Machine-learning estimates, not calculations

* TmAu(100)/Ni3Sn4(20-1) interface: ML-r²SCAN+rVV10 work of separation per unit area 2.8 J/m^2
* Pm-3m Cu3Au(100) on Pm-3n Nb3Sn(100): ML-r²SCAN+rVV10 work of separation per unit area 3.6 J/m^2
* Pd4S(001)/NdGa2(0001) interface: ML-r²SCAN+rVV10 work of separation per unit area 3.8 J/m^2
* Tm(0001)/Nb4AlC3(0001) interface: ML-r²SCAN+rVV10 work of separation per unit area 3.5 J/m^2
* Fm-3m ThGe(100) on Fm-3m PrN(100): ML-r²SCAN+rVV10 (remark: this method failed a lab check: work of separation) work of separation per unit area 1.3 J/m^2
* Pnma Cr3C2(001) on Pnma BaCO3(101): ML-r²SCAN+rVV10 (remark: this method failed a lab check: work of separation) work of separation per unit area 0.9 J/m^2
* GaAs(100)/CuAlTe2(001) interface: ML-r²SCAN+rVV10 work of separation per unit area 1.5 J/m^2